Machine-learning estimates, not calculations

crystal	symmetry	case	theory	remark	result
quartz-type GeO2	-	mobile interstitial B in charge state +3	surrogate r2SCAN	-	migration barrier 0.88 eV
β-Si3N4	-	In on Si's site next to P on N's site	surrogate HSE06	shallow levels aren't counted	transition level above valence band (0/-1) 2.01 eV
cubic Y2O3	Ia-3	1NN complex of F on the O sublattice with a single C atom replacing O	ML-predicted HSE06	shallow levels aren't counted	transition level above valence band (+2/+1) 2.87 eV
BN	F-43m	+1 state of I_int, zinc-blende	estimated r2SCAN	-	migration energy 3.01 eV
c-In2O3	-	complex of tantalum at an indium site and substitutional tungsten on the indium sublattice	surrogate HSE06	shallow levels aren't counted	+5/+4 level below the conduction band minimum 0.59 eV
hexagonal La2O3	-	Al_La substitutional defect directly beside a single La interstitial	ML-HSE06	shallow levels aren't counted	+2/+1 level, VBM-referenced 4.24 eV
3C-SiC	-	complex of selenium on the silicon site and tin at a carbon site	ML-HSE06	-	binding energy at E_F = the valence band's top -0.35 eV
diamond cubic Si	Fd-3m	Se on Si's site next to interstitial Mn	ML-HSE06	-	binding energy at E_F = the valence band's top -0.53 eV
sinoite (Si2N2O)	-	nearest-neighbor pair of selenium at an oxygen site and a cadmium atom occupying a silicon site	ML-predicted HSE06	-	binding energy of the pair in charge state +2 3.41 eV
wurtzite GaN	-	C_N-Ca_Ga complex	ML-estimated HSE06	-	pair binding energy at total charge 0 0.76 eV
wurtzite ZnO	-	Ga on Zn's site next to Si on O's site	ML-estimated HSE06	-	binding energy in the neutral charge state 0.24 eV
C-type Sc2O3	-	first-neighbour pair formed by La at a site normally held by Sc and Sn substituting for Sc	ML-estimated HSE06	-	E_B (neutral) 0.12 eV